compound, functional, density [g/cc]
amorphous Ge16Sb19Te65, an ML model of a learned potential, 5.7